# Surrogate-model predictions for known or invented materials

Rb2GdYS4 (R-3m)
functional: ML-DFT-r2SCAN
estimated energy gap: 2.67 eV